Machine-learning estimates, not calculations

zinc-blende Si0.5Ge0.5, S–Au defect pair (SGe–AuSi), alloy with ordered site occupancy by surrogate HSE06 => binding energy of the complex (energy cost of separating the pair) for neutral pair from neutral constituents 2.35 eV
A-lanthana, F–C defect pair (F_i–C_O) by ML-estimated HSE06 => binding energy of the complex (energy cost of separating the pair) for (C_O–F_i)[-] formed from C_O[0] + F_i[-] 0.96 eV
HfSiO4 (I41/amd), Ga on Hf's site next to a vacancy of Si by ML-HSE06 (remark: shallow levels aren't counted) => transition level ε(0/-) measured from the VBM 1.28 eV
cubic BAs, silver-for-boron substitution neighboring a zinc-for-boron substitution by ML-predicted HSE06 => binding energy of the complex (energy cost of separating the pair) for neutral pair from neutral constituents 0.77 eV
cubic scandia, Mn–Al defect pair (MnSc–AlSc) by ML-estimated HSE06 => binding energy of the complex (energy cost of separating the pair) for (Al_Sc–Mn_Sc)[2-] formed from Al_Sc[0] + Mn_Sc[2-] 0.23 eV
4H-silicon carbide (P6_3mc), vacancy–I defect pair (VC–IC) by ML-predicted HSE06 (remark: shallow levels aren't counted) => transition level ε(+/0) measured from the VBM 2.48 eV
2H-MoS2 (P63/mmc), Zn on Mo's site next to a vacancy of Mo by ML-HSE06 (remark: shallow levels aren't counted) => transition level ε(2-/3-) measured down from the CBM 0.24 eV
diamond-cubic Ge (Fd-3m), Ag on Ge's site next to P on Ge's site by ML-estimated HSE06 => binding energy of the complex (energy cost of separating the pair) for (Ag_Ge–P_Ge)[0] formed from Ag_Ge[-] + P_Ge[+] 0.87 eV
STO (I4/mcm), F diffusing interstitially, tetragonal, q = -1 by ML-predicted HSE06 => migration barrier 0.94 eV
monoclinic ZrO2 (P21/c), Ga on Zr's site next to interstitial O by surrogate HSE06 => binding energy of the complex (energy cost of separating the pair) for neutral pair from neutral constituents 1.12 eV
zinc telluride (F-43m), V_Te-mediated C_Te diffusion, zinc-blende, q = +2 by ML-r2SCAN => migration barrier 1.63 eV
indium(III) oxide (Ia-3), Ag diffusing interstitially, bixbyite, q = +2 by estimated r2SCAN => migration barrier 0.76 eV
quartz-type germania, Fe–Ag defect pair (FeGe–AgGe) by estimated HSE06 (remark: shallow levels aren't counted) => transition level ε(3-/4-) measured from the VBM 5.21 eV
nickel disilicide (Fm-3m), V_Si-mediated Mg_Si diffusion, fluorite-type by surrogate r2SCAN => migration barrier 1.98 eV
disilicon dinitride oxide (Cmc2_1), vacancy–Te defect pair (VO–TeN) by ML-predicted HSE06 => binding energy of the complex (energy cost of separating the pair) for (Te_N–V_O)[2-] formed from Te_N[-] + V_O[-] 1.14 eV
monoclinic HfO2 (P21/c), interstitial Cr next to interstitial H by ML-HSE06 (remark: shallow levels aren't counted) => transition level ε(+/0) measured down from the CBM 1.97 eV
cubic gallium(III) arsenide, Li–Ga defect pair (Li_i–Ga_i) by ML-estimated HSE06 => binding energy of the complex (energy cost of separating the pair) for (Ga_i–Li_i)[0] formed from Ga_i[+] + Li_i[+] + 2 e⁻ 0.25 eV
wurtzite gallium(III) nitride (P6_3mc), Sc–I defect pair (ScGa–IN) by surrogate HSE06 (remark: shallow levels aren't counted) => transition level ε(2+/0) measured from the VBM 2.91 eV
w-aluminum nitride, Re–O defect pair (ReAl–ON) by ML-predicted HSE06 (remark: shallow levels aren't counted) => transition level ε(2+/+) measured down from the CBM 3.22 eV
nickel monosilicide (Pnma), V_Ni-mediated Ca_Ni diffusion, orthorhombic by ML-estimated r2SCAN => migration barrier 2.46 eV
ordered Hf0.5Zr0.5O2 (Pc), Na–P defect pair (Na_i–P_O), alloy with ordered site occupancy by surrogate HSE06 => binding energy of the complex (energy cost of separating the pair) for (P_O–Na_i)[2+] formed from P_O[+] + Na_i[+] 0.13 eV
Cu2O (Pn-3m), Cr migration by the interstitial mechanism, cuprite, charge +1 by ML-predicted r2SCAN => migration barrier 0.46 eV
IGZO (P2/m), W–Sc defect pair (WIn–ScIn), alloy with ordered site occupancy by ML-estimated HSE06 (remark: shallow levels aren't counted) => transition level ε(2+/+) measured from the VBM 2.64 eV
cubic yttria (Ia-3), Mo–C defect pair (MoY–CY) by ML-estimated HSE06 => binding energy of the complex (energy cost of separating the pair) for Fermi level at the conduction band minimum 0.78 eV
diamond cubic silicon, complex formed by interstitial vanadium and substitutional Al by ML-predicted HSE06 => binding energy of the complex (energy cost of separating the pair) for Fermi level at the conduction band minimum 0.55 eV
tetragonal rutile stannic oxide, N–Cu defect pair (NO–CuSn) by surrogate HSE06 (remark: shallow levels aren't counted) => transition level ε(4+/2+) measured from the VBM 0.81 eV
cubic diamond (carbon), Co–N defect pair (Co_i–N_C) by ML-HSE06 (remark: shallow levels aren't counted) => transition level ε(+/0) measured from the VBM 2.28 eV
tantalum monocarbide (Fm-3m), V_C-mediated Si_C diffusion, rock-salt by surrogate r2SCAN => migration barrier 4.37 eV
quartz (silicon dioxide) (P3_221), vacancy–Ba defect pair (VSi–BaSi) by surrogate HSE06 => binding energy of the complex (energy cost of separating the pair) for neutral pair from neutral constituents 4.95 eV
ZrSiO4 (I41/amd), Cu on Zr's site next to a vacancy of Si by estimated HSE06 => binding energy of the complex (energy cost of separating the pair) for (Cu_Zr–V_Si)[0] formed from Cu_Zr[0] + V_Si[0] 1.36 eV
aluminum oxide (R-3c), V_Al-mediated Na_Al diffusion, corundum, q = -5 by ML-predicted r2SCAN => migration barrier 2.46 eV
beta-silicon nitride, Li–Zn defect pair (Li_i–Zn_Si) by ML-estimated HSE06 => binding energy of the complex (energy cost of separating the pair) for Fermi level at the conduction band minimum -0.34 eV